Caption: AlVO4 unit cell. ML-estimated elastic constant C33: 306 GPa.
The tabulated ML-estimated band gap of SrEu2Lu2Sb8S18 is 0.9 eV.
The ML-estimated volume per atom of BeV2H4S4 is 15.32 Å³ (room temperature).
Mn0.8Co0.2Bi is associated with an ML-estimated Debye temperature of 161 K.